{"compound": "InGaP (75% In)/indium phosphide heterojunction on a (001) GaSb substrate", "method": "ML-HSE06 + SOC", "remark": "this method failed a lab check", "Ev(first layer) - Ev(second layer) [eV]": 0.11}
{"compound": "MnRh5", "space_group": "Cmmm, #65", "system": "(131) surface plane", "method": "ML-r2SCAN+rVV10", "WF [eV]": 5.05}
{"compound": "Ga10Ge9Se72S9 glass", "method": "ML-HSE", "remark": "a learned potential made the glass", "estimated electronic gap not counting tail states [eV]": 2.06}
{"compound": "Zr5Ge3 contact to Ga2AsSb (110)", "method": "ML-r2SCAN with HSE06 band edges", "remark": "this method failed a lab check", "Ec − EF at the interface [eV]": 0.06}
{"compound": "(ZrO2)0.974(Al2O3)0.026 glass", "method": "ML-r2SCAN+rVV10", "remark": "a learned potential made the glass", "density ρ [g cm⁻³]": 5.43}
{"compound": "RbPuTe2", "space_group": "R-3m, #166", "system": "(10-17) surface plane", "method": "ML-r2SCAN+rVV10", "ionization energy [eV]": 3.81}
{"compound": "Nb5Se4 (110) contact on Bi2GeTe4 (0001)", "method": "ML-r2SCAN+rVV10 with HSE06 band edges", "remark": "this method failed a lab check", "Ec − EF at the interface [eV]": -0.52}
{"compound": "La4AuSb", "space_group": "F-43m, #216", "method": "ML-r²SCAN", "shear modulus G [GPa]": 19.1}
{"compound": "amorphous SiO2/HfO2 with a mixed-oxide dipole layer (75% Ho, 25% Sn)", "method": "ML-r²SCAN", "remark": "a learned potential made the glass; this method failed a lab check; the HfO2 is largely crystalline", "ΔVt [V]": -0.283}
{"compound": "lithium bromide (100) deposited on calcium cyanamide (11-20)", "method": "ML-r2SCAN+rVV10", "remark": "this method failed a lab check", "W_sep [J m⁻²]": 0.56}
{"compound": "V", "space_group": "Pm-3n, #223", "system": "single yttrium impurity atom", "method": "ML-r²SCAN", "impurity solution energy relative to its pure element [eV]": 2.62}
{"compound": "Ti10Zn7Ni3Sb3W2", "space_group": "P1", "method": "ML-r²SCAN", "intraband plasma frequency [eV]": 1.48}
{"compound": "HgBe2Te3", "space_group": "Fdd2, #43", "system": "Te vacancy, under the most favorable growth conditions for the defect", "method": "ML-r2SCAN+rVV10 with HSE06 band edges", "remark": "further charges may be stable", "midgap formation energy [eV]": 1.73}
{"compound": "FeSbCl5", "space_group": "Cmmm", "method": "ML-r2SCAN+U+rVV10 and HSE06", "static relative permittivity": 16.4}
{"compound": "Sr5Ge2N6", "space_group": "C2/c, #15", "system": "(110) surface plane", "method": "ML-r2SCAN+rVV10", "γ_surf [J m⁻²]": 1.04}
{"compound": "TiMn38Ge24O2", "space_group": "C2/m, #12", "system": "(101) surface plane", "method": "ML-r²SCAN", "WF [eV]": 4.33}